## Au₃Cu₉Si₂ (Immm)
ML-r2SCAN results
plasma frequency: 5.58 eV

## CsY₂Zr₂NbN₆ (P3̄m1)
ML-HSE06 results
estimated band gap: 0.00 eV